Estimates, from a fitted model

For each compound: ML-estimated formation enthalpy [eV/atom]; ML-estimated room-temperature thermal conductivity [W/(cm K)]; ML-estimated linear thermal expansion coefficient [ppm/K]
Yb2Os2O7: -2.28 0.042 6.4
ScTi: -0.08 0.20 9
RbBrO2F2: -1.16 0.0070 52
Cu7S6O: -0.30 0.039 15
MnGa2: -0.19 0.12 17
Cd3Se2Br2: -0.84 0.009 18
Tl2SeO6: -0.82 0.043 10
CaCeO3: -3.56 0.045 10
Fe2.313Cu0.257Al0.22O4: -1.79 0.072 9
Co3Te4: -0.19 0.026 14
Eu4B2O9: -3.28 0.048 8
V2Cu3S8: -0.62 0.028 14
PrTl: -0.52 0.15 17
Cu12Te4S13: -0.20 0.037 14
BTe9As7: -0.03 0.010 18
Y4Tl3 (I-43d): -0.49 0.011 15
Cl2TeO4: -0.49 0.020 31
TeI6 (Pnma): -0.09 0.0048 41
Cs7Zr2Cl15: -2.30 0.0047 34
KNbO2F2: -3.05 0.017 17
Mn6N4.86Bi0.54: -0.41 0.08 12
Al2N3HO8: -1.26 0.025 23
Ge11Cr: 0.03 0.11 15
MnMo2: 0.03 0.17 9